Estimates, from a fitted model

Columns: ML-estimated volume per atom [Å³]; ML-estimated melting point [kelvin]; ML-estimated energy of formation [eV/atom]; ML-estimated heat conductivity [W/(m K)]
CaH4C3ON3Br, 12.84 600 -0.56 1.33
SrMnTeO₆, 13.36 1683 -2.03 4.24
AsC₂ClO₃F₈, 14.61 293 -1.61 1.19
Na₈Mn₂B₃C₆ClO₆, 15.12 1098 -1.30 2.73
Zn2Fe2Si4O13, 10.54 1486 -2.55 4.92
Br₂Fe₂O₅Pb₃, 18.27 1091 -1.35 2.07
ZnC5O5, 13.94 704 -0.81 3.59
Nb₂PdSe₆ [#12], 21.4 1424 -0.75 5.4
Na₁₂CeH₃Ru₄N₁₂, 13.93 964 -0.33 3.16
HgAg₆S₄, 20.1 993 -0.14 0.246
K₄Rb₂TeO₆, 20.0 1071 -1.68 1.02
PH₆AuNa₄Cs₂F₆, 15.20 643 -1.66 0.75
Cs₂FeNb₂Se₆, 28.7 1294 -1.09 0.65
Dy15As2W3O15, 16.09 2293 -2.85 1.89
K₂Cu₃P₄S₁₂F₄, 21.6 715 -0.98 1.03
TeVAgO₆ [#14], 12.79 1022 -1.42 1.65
Rb₂Cu₂PdBr₈, 29.9 648 -0.99 0.68
TmNiSi [P63/mmc], 16.42 1803 -0.85 14.0
Nd₂Ti₇Zn₆O₂₃, 10.86 1682 -2.93 1.96
RbH4CMoNO2, 13.00 716 -0.88 1.47
Ba7Pb4O15, 17.27 1643 -2.22 1.57
Cs₃In₂Br₉, 36.1 809 -1.57 0.444
Cs₂GeSSe₂, 36.0 882 -1.11 0.54
YH5MoN2C4O7, 11.72 727 -1.18 2.06